crystal	symmetry	method	interband contribution to ε_2 at 2 eV
Yb4AlGaCu2Ni2	Imm2	ML-r²SCAN	17